Surrogate-model predictions

estimated r²SCAN+rVV10 predicts that R-3m CdCN2(11-20) on F-43m ZnS(110) has an interfacial work of separation of 0.7 J/m2.
estimated r²SCAN+rVV10 gives Zr₂Si(211)/cubic GeTe(111) (remark: this method failed a lab check: work of separation) an interfacial work of separation of 1.9 J/m2.
estimated r²SCAN+rVV10 gives RuAl(100)/TaNi₂(001) an interfacial work of separation of 5.1 J/m2.
estimated r²SCAN+rVV10 predicts that the VC(001)/Mo(110) interface (remark: this method has passed no lab check, and failed one on pairs that react) has an interfacial work of separation of 4.1 J/m2.
estimated r²SCAN+rVV10 gives CaO(100)/Na₂S(111) an interfacial work of separation of 0.4 J/m2.
estimated r²SCAN+rVV10 predicts that Pbcn W2C(010) on P63/mmc AuSn(10-10) has an interfacial work of separation of 2.8 J/m2.
estimated r²SCAN+rVV10 predicts that Zr₅Te₄(110)/Cu₂HgGeS₄(110) (remark: this method failed a lab check: work of separation) has an interfacial work of separation of 0.7 J/m2.
estimated r²SCAN+rVV10 predicts that the GaN(101̄0)/Cu(001) interface (remark: this method failed its lab check) has an interfacial work of separation of 2.1 J/m2.
estimated r²SCAN+rVV10 predicts that Pd₃Sn(110)/IrO₂(100) has an interfacial work of separation of 2.1 J/m2.
estimated r²SCAN+rVV10 predicts that P-6m2 MoC(10-10) on Pnma MoO3(100) (remark: this method failed a lab check: work of separation) has an interfacial work of separation of 0.7 J/m2.
estimated r²SCAN+rVV10 gives Fm-3m SrS(100) on P42/m PdS(001) an interfacial work of separation of 0.9 J/m2.
estimated r²SCAN+rVV10 gives the HfSi(111)/La(111) interface (remark: this method has passed no lab check, and failed one on pairs that react) an interfacial work of separation of 2.5 J/m2.